# Estimates from a network trained on simulations for materials that may not exist (not first-principles results)

crystal & space group & functional & ρλ along the worst axis [×10⁻¹⁶ Ω m²] \\
\hline
NdCoSb$_3$ & Pbcm & ML-r²SCAN & 107 \\
Sc15ZnCo6Cu6Pd8 & Immm & ML-r²SCAN & 36.3 \\
Mn2Al4Re8B3 & P4/m & ML-r²SCAN & 37.2 \\
La$_5$Fe$_2$ & C2/c & ML-r²SCAN & 46.5 \\
La$_8$CuAg$_6$Rh & P4/mmm & ML-r²SCAN & 17.9 \\
ZrRuGa$_2$ & P2$_1$/m & ML-r²SCAN & 21.4 \\
NiPt$_8$Al$_2$ & C2/m & ML-r²SCAN & 18.2 \\
Dy$_3$Cu$_4$Si$_4$ & Immm & ML-r²SCAN & 45.4 \\
La$_6$As$_2$PTe$_3$ & Pmn2$_1$ & ML-r²SCAN+rVV10 & 43.2 \\
CrNi2Fe5 & I4/mmm & ML-r²SCAN & 15.2 \\
Mn$_2$Hf$_2$NiRhGa$_2$ & P$\bar{4}$m2 & ML-r²SCAN & 30.9 \\
La$_3$NiSb$_3$Ge$_2$ & P$\bar{6}$2m & ML-r²SCAN & 54 \\